ZnF2 [Pnma] / ML-r2SCAN+U / electron effective mass m* 0.44 m₀
CuSeS2O6F3 [Cc, #9] / ML-DFT (r2SCAN) / electron effective mass m* 7.8 m₀